A machine-learned model estimated all of the following values to approximate the stated functional; they are not calculations or measurements. Some random noise has been added.

Our surrogate DFT-r2SCAN estimate of the segregation energy for the a-Al0.6Ti0.4O1.7/Si (001) interface with the Sn_Si substitutional defect (remark: an idealized interface; a learned potential made the glass) is about 0.1 eV.
For a system consisting of Ge on the Si sublattice located at the Si (110)/CoSi boundary (remark: an idealized interface), the surrogate DFT-r2SCAN best-site segregation energy (interface minus semiconductor interior) is about -0.22 eV.
For Cr at an interstitial site at the buried interface of Cr-covered Si (001) (remark: an idealized interface), we find the surrogate DFT-r2SCAN interface segregation energy to be about -2.05 eV.
Surrogate DFT-r2SCAN predicts the interface segregation energy (lowest-energy interface site minus semiconductor bulk site) for the C_i defect at the Ge (110) face beneath a layer of WSi2 (remark: an idealized interface) to be -3.3 eV.
As for an interstitial S atom sitting between the YPd3 (relaxed from COD 1522384) film and the Si (001) surface (remark: an idealized interface), the minimum segregation energy (interface minus semiconductor interior, at the most favourable site) with surrogate DFT-r2SCAN comes out at -2.2 eV.
For substitutional Ga at the junction of NiSi and Ge (111) (remark: an idealized interface), surrogate DFT-r2SCAN gives the segregation energy (energy change on moving the dopant from inside the semiconductor to its most stable interface site) as -0.5 eV.
Note on C at an interstitial site at the buried interface of Ti-covered Ge (110) (remark: an idealized interface): solute segregation energy (energy with the dopant at its preferred interface site less that with it in the semiconductor) with surrogate DFT-r2SCAN is about -4.9 eV.
This section concerns a single Se atom replacing Si at the interface of LaCu2 on Si (001) (remark: an idealized interface), whose bulk-to-interface transfer energy (dopant energy at the best interface site minus that in the semiconductor) in surrogate DFT-r2SCAN is -2.89 eV.
Estimated segregation energy (best interface site versus semiconductor bulk, negative values favour pile-up) for the ZrVSi (relaxed from COD 9008332)/SiGe (110) heterointerface hosting a single P atom replacing Si (remark: an idealized interface) (surrogate DFT-r2SCAN): about -2.1 eV.
Within the surrogate DFT-r2SCAN approximation, the segregation energy for an interface between YGe and Si (001) containing a substitutional N atom (remark: an idealized interface) takes the value -2.3 eV.
Estimated segregation energy per atom (most stable interface position minus a position inside the semiconductor) for substitutional As on the Si site at an interface site in the Pd (fcc)/Si (111) stack (remark: an idealized interface) (surrogate DFT-r2SCAN): about -0.73 eV.
